Machine-learning estimates, not calculations

[estimated HSE06] wurtzite GaN, Cl occupying one N site and the Mg-on-Ga substitution side by side: neutral-state association energy = 4.14 eV
[surrogate HSE06] α-quartz SiO2, Y on Si's site next to interstitial Cu: energy gain upon Y_Si(-1) + Cu_i(-1) → Y_Si–Cu_i(-2) = -0.05 eV
[estimated HSE06] cubic Y2O3 in Ia-3, complex of Ge occupying one Y site and the Fe interstitial at nearest-neighbour separation: neutral complex dissociation energy = 1.97 eV
[ML-estimated HSE06] wurtzite AlN, Li at a site normally held by Al paired with one Li atom in an interstitial position at nearest-neighbour distance: binding energy (positive if they attract) (between neutral defects) = 5.87 eV
[ML-estimated r2SCAN] zinc-blende ZnTe, Ti substituting Zn and migrating via a Zn vacancy, q = 0: energy barrier for diffusion (excluding formation) = 1.52 eV
[ML-estimated HSE06] HfO2 in Pca21, Be atom occupying a Hf site paired with F in place of one O atom: Fermi-level-dependent binding energy at the conduction band's bottom = 0.59 eV
[ML-HSE06] 4H-SiC, first-neighbour pair formed by the Bi-on-C substitution and the Ga_Si substitutional defect (remark: shallow levels aren't counted): +1/0 level relative to the VBM = 0.98 eV
[ML-HSE06] rhombohedral LaAlO3, Hf-on-Al substitution adjacent to one Fe atom in an interstitial position: binding energy (positive if they attract) (Hf_Al(+1) + Fe_i(+2) → Hf_Al–Fe_i(+3)) = -0.11 eV
[ML-predicted r2SCAN] GaAs in F-43m, diffusing Hf interstitials [+4], zinc-blende: migration enthalpy = 2.15 eV
[ML-predicted HSE06] monoclinic ZrO2 in P21/c, complex of one In atom in place of a host Zr atom and the Ti_Zr substitutional defect at nearest-neighbour separation: binding energy (positive if they attract) (In_Zr(+1) + Ti_Zr(0) → In_Zr–Ti_Zr(+1)) = 0.29 eV
[surrogate HSE06] alpha-Al2O3 in R-3c, Be on Al's site next to C on O's site (remark: shallow levels aren't counted): E(+5/+3) − E_VBM = 1.4 eV
[ML-estimated HSE06] zinc-blende GaP, nearest-neighbour pair of Be at a site normally held by Ga and Li occupying one Ga site: binding energy with the Fermi level at mid-gap = -0.7 eV
[ML-estimated r2SCAN] CaF2, 0 state of mobile interstitial Pt, fluorite-type: hopping barrier for long-range diffusion = 1.08 eV
[ML-estimated HSE06] MgO in Fm-3m, complex of C on the O site and a N atom occupying an O site (remark: shallow levels aren't counted): ε(-2/-3) − E_V = 4.76 eV
[estimated HSE] β-Ga2O3 in C2/m, O-site N paired with vanadium in an interstitial position (remark: shallow levels aren't counted): double donor level (+/2+) above Ev = 2.61 eV
[estimated HSE06] beta-Si3N4 in P63/m, 1NN complex of the As-on-N substitution with a single Si atom replacing N (remark: shallow levels aren't counted): +1/-1 level below the conduction band minimum = 2.29 eV
[surrogate HSE06] zinc-blende SiGe, single Fe interstitial adjacent to the Ga_Ge substitutional defect, an ordered alloy: binding energy (positive if they attract) (Ga_Ge(-1) + Fe_i(+1) → Ga_Ge–Fe_i(0)) = 0.51 eV
[ML-estimated HSE06] c-In2O3, 1NN complex of F occupying one O site with the N_i defect (remark: shallow levels aren't counted): ε(+3/+2) − E_V = 0.92 eV
[ML-HSE06] cubic Sc2O3 in Ia-3, Al_Sc-Ca_Sc pair: binding energy, neutral complex from neutral partners = 0.56 eV
[ML-HSE06] diamond cubic Si, 1NN complex of an interstitial Mn atom with the Li interstitial: reaction energy gain for Li_i(+1) + Mn_i(+1) → Li_i–Mn_i(+2) = -0.04 eV
[ML-estimated HSE06] zircon, ZrSiO4, Ta_i, q = +2: hopping barrier for long-range diffusion = 0.45 eV
[estimated r2SCAN] BN, 0 state of interstitially diffusing Au, hexagonal: migration barrier = 0.19 eV
[estimated r2SCAN] Ir in Fm-3m, In(Ir) diffusing via V(Ir), fcc: activation energy for migration = 2.69 eV
[ML-HSE06] Hf0.5Zr0.5O2 in hafnia's polar orthorhombic form, with Hf and Zr in alternate (001) planes, P occupying one Zr site immediately neighbouring C occupying one O site (remark: shallow levels aren't counted): +7/+5 level relative to the VBM = 1.95 eV